Estimated by a model fitted to DFT

With ML-predicted HSE06, we obtain for the nearest-neighbour pair of the B-on-Sn substitution and the Li_Sn substitutional defect in rutile SnO2 (remark: shallow levels aren't counted) a thermodynamic charge transition level (-2/-3) from the valence band of 2.01 eV.

Calculations on a complex of P substituting for O and Y substituting for Hf in monoclinic HfO2 with ML-HSE06 yield an energy lowering upon pairing, P_O(+5) + Y_Hf(-1) → P_O–Y_Hf(+4) of 1.45 eV.